Task: estimate the ML-DFT-r2SCAN result for tetragonal CeNi2P2 (space group I4/mmm).
Answer: bulk modulus B 133 GPa

Task: estimate the ML-r2SCAN+U result for tetragonal NiAs2O4 (space group P4_2/mbc) (remark: without LO-TO splitting).
Answer: maximum zone-center phonon frequency (no LO-TO splitting) 814 cm-1

Task: estimate the ML-r2SCAN+rVV10 with HSE06 band edges result for monolayer MoSe2 on Y(0001) (remark: this method failed a lab check).
Answer: n-type Schottky barrier height 0.71 eV

Q: What does ML-r2SCAN with HSE06 band edges give for SrGe/BAs (110) (remark: this method failed a lab check)?
A: The n-type Schottky barrier height is 1.40 eV.

Q: What does ML-r2SCAN+rVV10 give for rhombohedral Cs3AuTe2 (space group R-3c)?
A: The hole effective mass is 2.96 mₑ.

Task: estimate the ML-DFT-r2SCAN result for monoclinic ScSeF(001) (space group P2_1/c).
Answer: surface energy σ 0.49 J/m²

Task: estimate the ML-r2SCAN+rVV10 with HSE06 band edges result for antisite Te on the Se sublattice (Te_Se) in rhombohedral NaMgScTeSe2 (space group R-3m) (remark: further charges may be stable).
Answer: acceptor level (0/−1) above Ev 1.75 eV

Q: What does an ML model of a dielectric-dependent hybrid + SOC give for LaScO3/K0.5Na0.5Ta0.5Sb0.5O3 on SrSnO3(001) (remark: this method failed a lab check)?
A: The conduction band offset (second layer relative to the first layer) is -1.70 eV.

Q: What does ML-r2SCAN with HSE06's shift give for a-Sn0.47Te0.39As0.14 (remark: a learned potential made the glass; this method failed a lab check)?
A: The estimated Eg (Tauc) is 0.27 eV.

Task: estimate the ML-DFT-r2SCAN result for a Mg3Rh/a-ZrO2 stack (remark: a learned potential made the glass; this method failed a lab check).
Answer: Φm,eff 3.53 eV

Task: estimate the ML-HSE06 + SOC result for the In0.8125Ga0.1875As0.4375P0.5625/InP heterojunction on a (001) In0.875Al0.125As substrate (remark: this method failed a lab check).
Answer: conduction band offset (second layer relative to the first layer) 0.20 eV

Task: estimate the ML-r2SCAN with HSE06 band edges result for a Ga-for-Ge substitution (Ga_Ge) in triclinic K3Ge(OH)S3·H2O (space group P-1) (remark: further charges may be stable).
Answer: donor level (+1/0) above Ev 0.97 eV